For comparison, MnP2 has an ML-estimated elastic constant C33 of 285 gigapascals.